Surrogate-model predictions (not first-principles results).

- junction between Ge$_{1-x}$Sn$_{x}$ (x = 0.125) and Si$_{1-x}$Ge$_{x}$ (x = 0.75), strained to Ge$_{0.96875}$Sn$_{0.03125}$ (001): ML-HSE06+SOC (remark: this method failed a lab check) VBO (Ge$_{0.875}$Sn$_{0.125}$ relative to Si$_{0.25}$Ge$_{0.75}$) 0.34 eV
- Hg0.1875Zn0.3125Cd0.5S/Si0.65625Ge0.34375 on Si(001): ML-HSE06+SOC (remark: this method failed a lab check) VBO (Hg$_{0.1875}$Zn$_{0.3125}$Cd$_{0.5}$S relative to Si$_{0.65625}$Ge$_{0.34375}$) -1.17 eV
- junction between In$_{x}$Ga$_{1-x}$As (x = 0.75) and In$_{x}$Ga$_{1-x}$Sb (x = 0.4375), strained to GaAs (001): ML-HSE06+SOC (remark: this method failed a lab check) VBO (In$_{0.75}$Ga$_{0.25}$As relative to In$_{0.4375}$Ga$_{0.5625}$Sb) -1.01 eV
- junction between Si$_{1-x}$Ge$_{x}$ (x = 0.4375) and Si$_{1-x}$Ge$_{x}$ (x = 0.25), strained to Si$_{0.75}$Ge$_{0.25}$ (001): ML-HSE06+SOC (remark: this method failed a lab check) VBO (Si$_{0.5625}$Ge$_{0.4375}$ relative to Si$_{0.75}$Ge$_{0.25}$) 0.19 eV
- junction between InAs and In$_{0.625}$Ga$_{0.375}$As$_{0.4375}$Sb$_{0.5625}$, strained to In$_{0.46}$Al$_{0.54}$As (001): ML-HSE06+SOC (remark: this method failed a lab check) VBO (InAs relative to In$_{0.625}$Ga$_{0.375}$As$_{0.4375}$Sb$_{0.5625}$) -0.55 eV
- AlSb/GaAs0.3125Sb0.6875 on InP(110): ML-HSE06+SOC (remark: this method failed a lab check) VBO (AlSb relative to GaAs$_{0.3125}$Sb$_{0.6875}$) -0.14 eV
- junction between CdS$_{1-x}$Se$_{x}$ (x = 0.875) and Hg$_{x}$Cd$_{1-x}$Se (x = 0.0625), strained to InP (001): ML-HSE06+SOC (remark: this method failed a lab check) VBO (CdS$_{0.125}$Se$_{0.875}$ relative to Hg$_{0.0625}$Cd$_{0.9375}$Se) -0.11 eV
- junction between GaAs$_{1-x}$Sb$_{x}$ (x = 0.875) and AlAs$_{1-x}$Sb$_{x}$ (x = 0.4375), strained to InP (001): ML-HSE06+SOC (remark: this method failed a lab check) VBO (GaAs$_{0.125}$Sb$_{0.875}$ relative to AlAs$_{0.5625}$Sb$_{0.4375}$) 0.88 eV
- In0.6875Ga0.3125As0.75P0.25/AlAs0.3125Sb0.6875 on InP(001): ML-HSE06+SOC (remark: this method failed a lab check) VBO (In$_{0.6875}$Ga$_{0.3125}$As$_{0.75}$P$_{0.25}$ relative to AlAs$_{0.3125}$Sb$_{0.6875}$) -0.28 eV
- junction between In$_{0.375}$Ga$_{0.625}$As$_{0.3125}$P$_{0.6875}$ and In$_{x}$Ga$_{1-x}$P (x = 0.4375), strained to Zn$_{0.52}$Cd$_{0.48}$Se (110): ML-HSE06+SOC (remark: this method failed a lab check) VBO (In$_{0.375}$Ga$_{0.625}$As$_{0.3125}$P$_{0.6875}$ relative to In$_{0.4375}$Ga$_{0.5625}$P) 0.15 eV
- junction between Hg$_{x}$Cd$_{1-x}$S (x = 0.5) and In$_{x}$Al$_{1-x}$As (x = 0.6875), strained to InP (001): ML-HSE06+SOC (remark: this method failed a lab check) VBO (Hg$_{0.5}$Cd$_{0.5}$S relative to In$_{0.6875}$Al$_{0.3125}$As) -0.80 eV
- junction between Ge and Si$_{1-x}$Ge$_{x}$ (x = 0.46875), strained to Si$_{0.5}$Ge$_{0.5}$ (001): ML-HSE06+SOC (remark: this method failed a lab check) VBO (Ge relative to Si$_{0.53125}$Ge$_{0.46875}$) 0.55 eV
- GaP/In0.25Al0.75As0.6875P0.3125 on GaP(110): ML-HSE06+SOC (remark: this method failed a lab check) VBO (GaP relative to In$_{0.25}$Al$_{0.75}$As$_{0.6875}$P$_{0.3125}$) -0.28 eV
- junction between AlAs$_{1-x}$Sb$_{x}$ (x = 0.875) and In$_{0.75}$Al$_{0.25}$As$_{0.4375}$P$_{0.5625}$, strained to InP (110): ML-HSE06+SOC (remark: this method failed a lab check) VBO (AlAs$_{0.125}$Sb$_{0.875}$ relative to In$_{0.75}$Al$_{0.25}$As$_{0.4375}$P$_{0.5625}$) 0.76 eV
- junction between In$_{0.8125}$Ga$_{0.1875}$As$_{0.375}$P$_{0.625}$ and In$_{0.5625}$Al$_{0.1875}$Ga$_{0.25}$As$_{0.8125}$P$_{0.1875}$, strained to In$_{0.5625}$Al$_{0.4375}$As (001): ML-HSE06+SOC (remark: this method failed a lab check) VBO (In$_{0.8125}$Ga$_{0.1875}$As$_{0.375}$P$_{0.625}$ relative to In$_{0.5625}$Al$_{0.1875}$Ga$_{0.25}$As$_{0.8125}$P$_{0.1875}$) -0.08 eV
- junction between In$_{0.125}$Ga$_{0.875}$As$_{0.0625}$Sb$_{0.9375}$ and GaSb, strained to AlAs (110): ML-HSE06+SOC (remark: this method failed a lab check) VBO (In$_{0.125}$Ga$_{0.875}$As$_{0.0625}$Sb$_{0.9375}$ relative to GaSb) 0.03 eV